Neural-network predictions for known or invented materials (not first-principles results):

crystal  symmetry  system  functional  remark  formation energy with Fermi level in mid gap [eV]
Be7N9OP3  Pmm2  phosphorus-on-beryllium antisite, at the allowed chemical potentials that minimize its formation energy  ML-r2SCAN with HSE06 band edges  further charges may be stable  3.10
ordered Mg0.5Hg0.25Cd0.25S  I-42m  substitutional lanthanum impurity at the mercury site, at the allowed chemical potentials that minimize its formation energy  ML-r2SCAN with HSE06 band edges  further charges may be stable  1.11